{"compound": "Se3TiNb3C8", "space_group": "R-3m", "method": "ML-DFT-r2SCAN", "single-crystal elastic constant C13 [GPa]": 28}
{"compound": "Ba3AlB3", "space_group": "C2/m", "method": "ML-DFT-r2SCAN", "single-crystal elastic constant C13 [GPa]": 12}
{"compound": "Y8GeP3Se4", "space_group": "R-3m", "method": "ML-DFT-r2SCAN", "single-crystal elastic constant C13 [GPa]": 52}
{"compound": "Zr5Sn3", "space_group": "P63/mcm", "method": "ML-r²SCAN+rVV10", "single-crystal elastic constant C13 [GPa]": 50}
{"compound": "RbCd(OCN)3", "space_group": "P21/c", "method": "ML-DFT-r2SCAN", "single-crystal elastic constant C13 [GPa]": 19}
{"compound": "SrRh6As4", "space_group": "P-6m2", "method": "ML-DFT-r2SCAN", "single-crystal elastic constant C13 [GPa]": 141}
{"compound": "V4Si4Ni6Ge6Ir5Pt5", "space_group": "P4mm", "method": "ML-DFT-r2SCAN", "single-crystal elastic constant C13 [GPa]": 153}
{"compound": "SrLa3Mo6", "space_group": "P6222", "method": "ML-r²SCAN+rVV10", "single-crystal elastic constant C13 [GPa]": 54}
{"compound": "CuMg14ZnO16", "space_group": "Pmmm", "method": "ML-DFT-r2SCAN", "single-crystal elastic constant C13 [GPa]": 109}
{"compound": "MnMo6Te6", "space_group": "C2/m", "method": "ML-DFT-r2SCAN", "single-crystal elastic constant C13 [GPa]": 18}
{"compound": "LaPt3Zn2", "space_group": "P6/mmm", "method": "ML-DFT-r2SCAN", "single-crystal elastic constant C13 [GPa]": 109}
{"compound": "Ta4AuC2S", "space_group": "P-6m2", "method": "ML-DFT-r2SCAN", "single-crystal elastic constant C13 [GPa]": 168}
{"compound": "Ba13Pt2", "space_group": "P-1", "method": "ML-DFT-r2SCAN", "single-crystal elastic constant C13 [GPa]": 4}
{"compound": "Y2Ir5", "space_group": "C2/m", "method": "ML-DFT-r2SCAN", "single-crystal elastic constant C13 [GPa]": 150}
{"compound": "Mn2InSbO6", "space_group": "P21/c", "method": "ML-r²SCAN+U", "single-crystal elastic constant C13 [GPa]": 116}
{"compound": "Zr2Ir2Y", "space_group": "P4/mbm", "method": "ML-DFT-r2SCAN", "single-crystal elastic constant C13 [GPa]": 122}
{"compound": "ZnPd3Ag", "space_group": "C2/c", "method": "ML-DFT-r2SCAN", "single-crystal elastic constant C13 [GPa]": 105}
{"compound": "Sc4As3Co", "space_group": "P63/mmc", "method": "ML-DFT-r2SCAN", "single-crystal elastic constant C13 [GPa]": 58}
{"compound": "Ba6NiPt", "space_group": "P-31c", "method": "ML-DFT-r2SCAN", "single-crystal elastic constant C13 [GPa]": 9}
{"compound": "Y2MgAl3", "space_group": "P63/mmc", "method": "ML-DFT-r2SCAN", "single-crystal elastic constant C13 [GPa]": 38}
{"compound": "Mg6Mn2Sn3Bi7O26", "space_group": "P-1", "method": "ML-r²SCAN+U", "single-crystal elastic constant C13 [GPa]": 65}
{"compound": "Pb15TiO17", "space_group": "Pmm2", "method": "ML-r²SCAN+rVV10", "single-crystal elastic constant C13 [GPa]": 19}
{"compound": "Pt2Zn2Al", "space_group": "Imma", "method": "ML-DFT-r2SCAN", "single-crystal elastic constant C13 [GPa]": 114}
{"compound": "CrCoB8", "space_group": "P21212", "method": "ML-DFT-r2SCAN", "single-crystal elastic constant C13 [GPa]": 119}